Machine-learning estimates, not calculations

- NbO(110) [Pm-3m]/V2AlC(0001) [P63/mmc]: estimated r²SCAN+rVV10 ideal work of separation (W_sep) 2.34 J/m²
- CaPtO3(001) [Cmcm]/Ga3PO7(11-20) [R3m]: estimated r²SCAN+rVV10 ideal work of separation (W_sep) 2.03 J/m²
- IrO2(100) [P42/mnm]/Hf(0001) [P63/mmc]: estimated r²SCAN+rVV10 ideal work of separation (W_sep) 6.53 J/m²
- RbNdSe2(10-14) [R-3m]/Mg2Ge(110) [Fm-3m]: estimated r²SCAN+rVV10 ideal work of separation (W_sep) 0.79 J/m²